Estimates for ideal, clean interfaces

estimated r2SCAN+rVV10 run on Rh(111) on Ta-ended Ta2AlC(0001) (211 MAX structure) (remark: this method has passed no lab check, and failed one on pairs that react) finished: work of separation = 6.19 J m⁻²
estimated r2SCAN+rVV10 run on P21/m MoTe2(001) on R-3m NaTmS2(0001) (remark: this method failed a lab check: work of separation) finished: work of separation = 0.28 J m⁻²
estimated r2SCAN+rVV10 run on Al(001) on CaZrO3(001) (orthorhombic perovskite structure) (remark: this method failed a lab check: a work of adhesion's change between two substrates) finished: work of separation = 1.37 J m⁻²
estimated r2SCAN+rVV10 run on orthorhombic Ge2ON2(110)/tetragonal ThOSe(001) junction finished: work of separation = 0.46 J m⁻²
estimated r2SCAN+rVV10 run on P21/c MoO2(010) on P3221 SiO2(10-10) (remark: this method failed a lab check: work of separation) finished: work of separation = 1.96 J m⁻²
estimated r2SCAN+rVV10 run on rhombohedral Ni3S2(10-11)/rutile-type IrO2(110) junction finished: work of separation = 1.55 J m⁻²
estimated r2SCAN+rVV10 run on bct In(101)/orthorhombic Ag3Sn(021) junction finished: work of separation = 1.27 J m⁻²
estimated r2SCAN+rVV10 run on cubic MgPd(100)/CuAu-I-type MnPt(001) junction finished: work of separation = 3.29 J m⁻²
estimated r2SCAN+rVV10 run on Im-3m Na(100) on C2/c Ba2ZnO3(001) (remark: this method failed a lab check: work of separation) finished: work of separation = 0.59 J m⁻²
estimated r2SCAN+rVV10 run on Fm-3m Cu(110) on Fm-3m LaH2(111) finished: work of separation = 2.2 J m⁻²
estimated r2SCAN+rVV10 run on hexagonal WSe2(0001)/orthorhombic CsPbBr3(010) junction finished: work of separation = 0.28 J m⁻²
estimated r2SCAN+rVV10 run on tetragonal CuInS2(110)/cubic AgBr(110) junction finished: work of separation = 0.77 J m⁻²